formula & space group & method & hole mass [m_e] \\
\hline
Y6Hg2Se6S2O29 & P42/ncm & ML-r2SCAN meta-GGA & 9.5 \\